Approximate values: calculated results with some random noise added.

For the aluminum–vacancy pair moving on the molybdenum sublattice in bcc molybdenum (Im-3m, #229), approximate DFT (r2SCAN) gives the diffusion activation energy Q as about 4.14 eV.
For the cubic SnTe(111)/trigonal MgAl2C2(0001) heterointerface, the conduction band discontinuity ΔEc (positive if higher in SnTe) expected from approximate r2SCAN+rVV10 with HSE06 band edges is -1.63 eV.
With exchange and correlation described by approximate hybrid DFT (HSE06), the complex binding energy (B_Si^-1 + H_i^0 → (B_Si–H_i)^-1, positive means attraction) for a pair made of interstitial hydrogen and boron replacing silicon in 4H-carborundum is 1.71 eV.
For a pair made of silicon replacing aluminum and sulfur replacing nitrogen in wurtzite aluminium nitride, the complex binding energy (EF = Ev + Eg/2, positive means attraction) at the approximate hybrid DFT (HSE06) level of theory is about -0.45 eV.
Question: For the BaTi0.25Ge0.75O3/Y0.5Bi0.5Al0.5Sc0.5O3 interface, pseudomorphic on Y0.5Bi0.5Al0.5Sc0.5O3(001) (remark: this method failed a lab check: barrier for electrons), what is the conduction band discontinuity ΔEc (positive if higher in Y0.5Bi0.5Al0.5Sc0.5O3) in approximate dielectric-dependent hybrid+SOC? Answer: 1.7 eV.
